Formula & Theory & Remark & Work of separation W$_{sep}$ [J/m²] \\
\hline
CuAu(101) on top of Sr-terminated orthorhombic perovskite-type SrHfO$_3$(010) & ML-r²SCAN+rVV10 & this method failed a lab check & 0.89 \\
Co(0001) on top of rutile-type ZnF$_2$(110) & ML-r²SCAN+rVV10 & this method failed a lab check & 0.79 \\